{"compound": "Cd2SiS4", "space_group": "I-42m", "system": "As on S's site", "method": "ML-r2SCAN+rVV10, against HSE06's band edges", "energy separation between the deepest defect level and the nearest band edge [eV]": 1.60}
{"compound": "ScNbSi", "space_group": "I4/mmm", "method": "ML-r²SCAN", "imaginary part of the interband dielectric function at 3 eV": 14.0}
{"compound": "GaZn₂Cu₈", "space_group": "C2/m, monoclinic", "method": "ML-r²SCAN", "ratio of absorption cross-section to particle volume for a small sphere suspended in water at wavelengths of 400 to 700 nm [μm²/μm³]": 27.1}
{"compound": "SrNi₃O₁₄P₂", "space_group": "P2₁/m, monoclinic", "system": "T/K = 300", "method": "ML-r2SCAN+U", "specific-heat-weighted anharmonic phonon linewidth in percent of frequency": 4.03}
{"compound": "Bi₂GeSe₅", "space_group": "Pnma, orthorhombic", "system": "samarium-for-germanium substitution", "method": "ML-r2SCAN+rVV10 with HSE06 band edges", "remark": "further charges may be stable; 4f levels left out", "(+/0) level's depth below the conduction band minimum [eV]": 0.94}
{"compound": "AgSbF₆ (silver hexafluoroantimonate)", "space_group": "Ia-3, cubic", "method": "ML-r²SCAN", "estimated volume deformation potential of the band gap a_V [eV]": 3.08}
{"compound": "Mg2SSe", "space_group": "Cm", "method": "ML-r2SCAN+rVV10 and r2SCAN", "max. shear d coefficient [pC/N]": 12.3}
{"compound": "MgRhAl", "space_group": "Pnma", "method": "ML-r²SCAN", "imaginary part of the interband dielectric function at 3 eV": 9.8}